Output of a DFT surrogate for known or invented materials (not first-principles results):

Task: estimate the ML-DFT (r2SCAN) result for BaPd3Cu2 [P6/mmm].
Answer: bulk modulus 108 GPa

Q: What does ML-r²SCAN+rVV10 give for P42/mmc PtS(101) on R-3c Al2O3(01-12), fit 2 (remark: this method failed a lab check)?
A: The work per unit area to separate the interface into two free surfaces is 0.88 J/m2.

Q: What does ML-r²SCAN+rVV10 give for a (010) slab of orthorhombic CdLi2SiSe4 [Pmn21] (from the bulk band edges)?
A: The ionization energy is 5.90 eV.

Q: What does ML-DFT (r2SCAN) give for Ir at infinite dilution in cubic Ca [Im-3m]?
A: The solution energy referenced to the solute's elemental chemical potential is -0.16 eV.

Task: estimate the ML-HSEsol result for ZnAl4Se7 [C2].
Answer: static relative permittivity 8.0

Task: estimate the ML-r²SCAN with HSE06 band edges result for Nb on Ga's site in GaNbO4 [P2/c] (remark: further charges may be stable).
Answer: (0/1−) charge transition level above the VBM 4.25 eV

Q: What does ML-DFT (r2SCAN) give for a (110) slab of monoclinic strontium tungsten oxide Sr3WO6 [C2/m]?
A: The surface energy is 0.90 J/m2.

Q: What does ML-r²SCAN+rVV10 give for a (110) slab of monoclinic Sr2Ta3Si2Hg2Bi6O18 [C2/m]?
A: The vacuum work function is 3.80 eV.